Estimates only: a machine-learned model predicted what each named method would give, and no value below is a calculation or measurement. Some random noise has been added.

At the ML-r2SCAN level, the work of separation after relaxation for the Sn(100)/rock salt-type HfN(001) junction incorporating a sheet density of 6.2e14 Cl atoms per cm² (remark: not checked against measurements) is 0.2 J/m².
Applied to Ag(111) deposited over a sheet density of 2.9e14 B atoms per cm² on SiO2(111) (α-cristobalite structure) (remark: this method failed a lab check: a work of adhesion's change between two substrates), ML-r2SCAN+rVV10 gives the relaxed separation work as about 0.8 J/m2.
The interfacial work of separation (both surfaces relaxed, impurity retained by the one that binds it more strongly) for an interface holding an amount of H equivalent to 0.83 ML between Nb(110) and scheelite-type LiYF4(101) (remark: this method failed a lab check: a work of adhesion's change between two substrates), according to ML-r2SCAN+rVV10, is 0.8 J/m².
Within the ML-r2SCAN+rVV10 approximation, the work of separation (relaxed separated slabs minus the joined interface, per unit area, with the impurity on its preferred side) for Au(001)/Li2SiO3(100) (lithium metasilicate structure) with 1.0e15 H atoms per square centimetre between film and substrate (remark: this method failed a lab check: a work of adhesion's change between two substrates) takes the value about 0.5 J/m2.
With the ML-r2SCAN functional, the relaxed separation energy per unit area for Bi(0001) bonded to Pd2Si(10-11) (Fe2P structure) with an amount of Cl equivalent to 1.12 ML in between (remark: not checked against measurements) works out to about 0.1 J/m².
For Ba(110) on N-ended antiperovskite-type Ti3AlN(001) with a sheet density of 3.7e14 O atoms per cm² trapped beneath the film (remark: this method has passed no lab check, and failed one on pairs that react), ML-r2SCAN+rVV10 gives the relaxed adhesion energy (work per area to split the interface, minimized over which surface keeps the impurity) as about 0.9 J/m2.
ML-r2SCAN+rVV10 work of adhesion (energy per area to part the interface into relaxed surfaces, leaving the impurity where the energy is lower) for Ti(0001)/BaO-ended BaZrO3(001) (cubic perovskite structure) with H at an areal density of 4.5 nm^-2 between film and substrate (remark: this method failed a lab check: a work of adhesion's change between two substrates): 1.47 J/m2.
ML-r2SCAN+rVV10 | the interface between Pd(001) and ZrO2(101) (tetragonal zirconia structure) containing 5.5e14 atoms/cm² of Si (remark: this method failed a lab check: a work of adhesion's change between two substrates) | relaxed film-substrate work of separation | 0.6 J/m²
ML-r2SCAN+rVV10 | the interface between Re(0001) and tetragonal zirconia-type HfO2(101) containing O at 3/4 monolayer coverage (remark: this method failed a lab check: a work of adhesion's change between two substrates) | relaxed separation energy per unit area | 1.1 J/m2
Property: relaxed work of separation (impurity left on the energetically preferred surface); system: the Cr(110)/Ta2O5(111) (B-type pentoxide structure) boundary decorated with B at 0.12 monolayer coverage (remark: not checked against measurements); ML-r2SCAN value: 1.4 J/m².
